Approximate values from a learned model for known or invented materials:

formula; symmetry; theory; visible transmittance T_vis at a film thickness of 10 nm [%]
La4Rh2Ga; Cc; ML-r2SCAN; 24.2
monoclinic AlRu6Zn5; P2/m, no. 10; ML-r2SCAN; 27.7